Compound; Space group; Functional; Remark; Result
TaCo2Ga deposited on 4H-SiC(000-1); -; ML-r²SCAN; -; areal energy density of the interface 2.5 J m-2
Ir(111) on top of RuO2(100); -; ML-r2SCAN+rVV10; this method failed a lab check; interfacial cleavage energy 2.2 J m-2
Ta3Ga2N; P4132, cubic; ML-r2SCAN+rVV10; -; plasma frequency 2.1 eV
Hf9V9Te6W6Au6C16; P31m; ML-r²SCAN; -; K_0 140 GPa